Values estimated by a neural network for known or invented materials (not simulated directly)

Sr9Ga2P3F13 (Pcca) by ML-r²SCAN shifted to the HSE06 gap -> onset of direct absorption at 10 per μm 2.80 eV
AuCr4Se8 (F-43m) by ML-r²SCAN -> Young's modulus 44.1 GPa